Estimates for ideal, clean interfaces

Within ML-estimated r²SCAN+rVV10, Ti(0001) on Mo5Si3(101) (W5Si3 structure) (remark: this method has passed no lab check, and failed one on pairs that react) is found to have an ideal work of separation of 4.87 J m⁻².
TiAl(101) on Ca-terminated CaZrO₃(010) was studied in ML-estimated r²SCAN+rVV10 (remark: this method failed a lab check: a work of adhesion's change between two substrates), where its ideal work of separation equals 1.44 J m⁻².
Within ML-estimated r²SCAN+rVV10, Pm-3m ScPt(111) on P63/mmc Nb4AlC3(0001) is found to have an ideal work of separation of 3.54 J m⁻².
tetragonal YB₄(100) grown on hexagonal Tb(0001) was studied in ML-estimated r²SCAN+rVV10, where its ideal work of separation equals 2.99 J m⁻².